SrNd6O4(PO4)4 (P-1) | ML-hybrid DFT (HSE06) (remark: without LO-TO splitting) | highest zone-center phonon: 1123 cm⁻¹
CoCl₂ (R-3m) | ML-r2SCAN+U+rVV10 (remark: without LO-TO splitting) | highest zone-center phonon: 274 cm⁻¹
La₂CuTiO₆ (P2₁/c) | ML-r2SCAN+U (remark: without LO-TO splitting) | highest zone-center phonon: 693 cm⁻¹
Na₃V₂O₃S₄ (P6₃) | ML-DFT (r2SCAN) (remark: without LO-TO splitting) | highest zone-center phonon: 980 cm⁻¹
K₃AmSb₂O₆ (P-3m1) | ML-DFT (r2SCAN) (remark: without LO-TO splitting) | highest zone-center phonon: 721 cm⁻¹
K₄MgZnGe₂Au₁₂ (Pmn2₁) | ML-DFT (r2SCAN) (remark: without LO-TO splitting) | highest zone-center phonon: 258 cm⁻¹
MgZnSeS (P3m1) | ML-r2SCAN+rVV10 (remark: without LO-TO splitting) | highest zone-center phonon: 344 cm⁻¹
CrRu₃O₁₂ (R3c) | ML-DFT (r2SCAN) (remark: without LO-TO splitting) | highest zone-center phonon: 976 cm⁻¹
LaCrCu₁₂Se₂I₆O₄ (C2/c) | ML-DFT (r2SCAN) (remark: without LO-TO splitting) | highest zone-center phonon: 586 cm⁻¹
C₁₁H₂₁O₂P (P-1) | ML-DFT (r2SCAN) (remark: without LO-TO splitting) | highest zone-center phonon: 3162 cm⁻¹
InAsMo2O6 (R3) | ML-r2SCAN+U (remark: without LO-TO splitting) | highest zone-center phonon: 717 cm⁻¹
BaNb₂O₃(PO₄)₂ (P-1) | ML-DFT (r2SCAN) (remark: without LO-TO splitting) | highest zone-center phonon: 1159 cm⁻¹
HoScAg₂P₂Se₈ (P-1) | ML-r2SCAN+rVV10 (remark: without LO-TO splitting) | highest zone-center phonon: 441 cm⁻¹
SrMo2O7 (Immm) | ML-hybrid DFT (HSE06) (remark: without LO-TO splitting) | highest zone-center phonon: 981 cm⁻¹
BaSrAuSi (F-43m) | ML-r2SCAN+rVV10 (remark: without LO-TO splitting) | highest zone-center phonon: 169 cm⁻¹
Ba2CdBiSb (Cmc21) | ML-r2SCAN+rVV10 (remark: without LO-TO splitting) | highest zone-center phonon: 148 cm⁻¹